Rough figures, taken from calculations and perturbed at random

diamond-cubic silicon (Fd-3m, No. 227), vacancy-mediated Sb diffusion on the Si sublattice, charge state -1 by approximate DFT-r2SCAN → E<sub>mig</sub> for 3D diffusion 1.09 eV
garnet Y<sub>3</sub>Al<sub>5</sub>O<sub>12</sub> (Ia-3d, No. 230), Hf diffusing interstitially, charge state +4 by approximate DFT-r2SCAN (remark: r2SCAN's barrier changed by -0.31 eV from the smaller supercell to the larger, so it may not be converged in the cell's size; In r2SCAN a form with the displaced host atom further from the guest, or the host further rearranged, lies up to 0.2 eV below the lowest compact form) → E<sub>mig</sub> for 3D diffusion 1.84 eV
GaP (F-43m), Au migration by the interstitial mechanism, zinc-blende, charge -1 by approximate DFT-r2SCAN → E<sub>mig</sub> for 3D diffusion 1.3 eV
rhombohedral lanthanum aluminum oxide (R-3c, No. 167), Si diffusing interstitially, charge state +4 by approximate DFT-r2SCAN (remark: r2SCAN's barrier changed by +0.31 eV from the smaller supercell to the larger, so it may not be converged in the cell's size) → E<sub>mig</sub> for 3D diffusion 1.27 eV